Estimates from a network trained on simulations for possibly hypothetical materials (not calculations).

Crystal, Space group, System, Method, Remark, Result
(010) Al₆In₄O₁₅ surface, "C2/c, monoclinic", from the bulk band edges, ML-DFT-r2SCAN, -, VBM depth below vacuum 7.28 eV
single-layer phosphorene/molybdenum(110) interface, -, -, ML-r²SCAN+rVV10 with HSE06 band edges, this method failed a lab check, n-type SBH 0.61 eV
C₁₆H₃₀Zn₂, "P1̄, triclinic", -, ML-r²SCAN+rVV10, -, predicted Eg 4.01 eV
"amorphous Te-Se-Hf (21 at.% Se and 16 at.% Hf, balance Te)", -, -, ML-r²SCAN+rVV10, a learned potential made the glass, density 6.17 g/cc
CuAl3As2Se2, P-4m2, Co on Cu's site, ML-r²SCAN with HSE06 band edges, further charges may be stable, ε(+1/0) − Ev 1.04 eV
(101̄2) Zr₅N₆ surface, "P6₃/mcm, hexagonal", -, an ML model of the study of adsorption in HSE06 (starting from r²SCAN's structures), -, HSE06 adsorption energy of H -1.13 eV
Nb3Mn4Al, P4/mmm, (113) surface, ML-DFT-r2SCAN, -, surface energy per unit area 2.12 J m-2
Hf7ZnFe3Ag5, P21/m, (10-1) surface, ML-DFT-r2SCAN, -, surface energy per unit area 1.61 J m-2
(0001) PdTe surface, "R3̄m, rhombohedral", -, an ML model of the study of adsorption in HSE06 (starting from r²SCAN's structures), -, ΔE_ads(OH) at the HSE06 level 1.14 eV
Mg2As2Te5, P21, -, ML-r²SCAN+rVV10, -, mh* 0.85 m₀
Ca₁₃H₁₂Pb₂O₈F₂, "R3m, rhombohedral", -, ML-r²SCAN+rVV10, -, effective mass of electrons 1.07 m₀
BaF₃, "Cmcm, orthorhombic", -, ML-DFT-r2SCAN, -, compression modulus 54 GPa
K3AgO, Pm-3m, at 300 K, ML-DFT-r2SCAN, -, κ_lat without phonon-isotope scattering 0.84 W/mK
"(Ta,Pr)Ox-inserted amorphous SiO₂/HfO₂ (inserted cations: 75% Ta, 25% Pr)", -, -, ML-DFT-r2SCAN, a learned potential made the glass; this method failed a lab check; the HfO2 is largely crystalline, threshold-voltage change (ΔVTH) -0.241 V
P3̄m1 magnesium iodide (0001) grown on F4̄3m boron phosphide (110), -, -, ML-r²SCAN+rVV10 with HSE06 band edges, -, valence band offset (MgI₂ relative to BP) -0.84 eV
SrB₂C₂, "I4/mcm, tetragonal", -, ML-DFT-r2SCAN, -, ion-clamped dielectric constant 11.8
K₂BiF₅, "Cmcm, orthorhombic", -, ML-DFT-r2SCAN, -, effective mass of electrons 1.45 m₀
P4/mmm MnAl(001) on Fm-3m SrS(100), -, -, ML-r²SCAN+rVV10 with HSE06 band edges, this method failed a lab check, n-type SBH 0.50 eV
(331) Tb₂PdIr surface, "Fm3̄m, cubic", -, ML-DFT-r2SCAN, -, work function 3.23 eV
Rh₃Pt₄, "Immm, orthorhombic", -, ML-DFT-r2SCAN, -, predicted Eg 0.00 eV
amorphous Ga-Zr-La-Ba-O (cation ratio Ga:Zr:La:Ba = 45:21:20:14), -, -, ML-r²SCAN+rVV10, a learned potential made the glass, Young's modulus of elasticity 84 GPa
Y₂Mn₂O₅, "C2/m, monoclinic", -, ML-DFT-HSE06, -, ion-clamped dielectric constant 4.14
(100) La₃Ru₂Ga₃ surface, "C2/m, monoclinic", -, ML-DFT-r2SCAN, -, work function 2.90 eV
Ga₅Ag₂Ge₆As₁₀, "P1, triclinic", -, ML-DFT-r2SCAN, -, predicted Eg 0.00 eV
β-In0.5Ga1.5O3/β-Al0.25In0.25Ga1.5O3 on β-Al0.75Ga1.25O3(010), -, -, an ML model of a dielectric-dependent hybrid with spin–orbit coupling, this method failed a lab check, conduction band offset (β-Al₀.₂₅In₀.₂₅Ga₁.₅O₃ relative to β-In₀.₅Ga₁.₅O₃) 0.53 eV
LiBe4N3, P3m1, -, ML-DFT-r2SCAN, without LO-TO splitting, highest-frequency Γ mode without LO–TO splitting 1021 1/cm
amorphous Al35La29Na19Si17 oxide, -, -, ML-r²SCAN with HSE06's shift, a learned potential made the glass; this method failed a lab check, predicted Tauc bandgap Eg 5.91 eV
ZrAsO₄(OH), "P2₁/c, monoclinic", (100) slab, ML-r²SCAN+U, -, surface energy per unit area 0.62 J m-2
niobium monoboride on zinc telluride (110), -, -, ML-r²SCAN with HSE06 band edges, this method failed a lab check, n-type SBH 1.00 eV
Y₁₅ThN₁₆, "Im3̄m, cubic", -, ML-DFT-r2SCAN, -, G 124 GPa
MgGa2O2, P3m1, "O migration by the vacancy mechanism, path: the easiest", ML-r²SCAN on a learned potential's paths, -, migration barrier Em 1.63 eV
YCdS₂Cl, "Pnma, orthorhombic", -, ML-DFT-r2SCAN, without LO-TO splitting, highest-frequency Γ mode without LO–TO splitting 340 1/cm